Surrogate-model predictions

[surrogate HSE06 hybrid DFT] beta-Ga2O3 in C2/m, F on O's site next to interstitial Co: Eb (isolated defects minus complex) for n-type limit, EF = Ec = -0.27 eV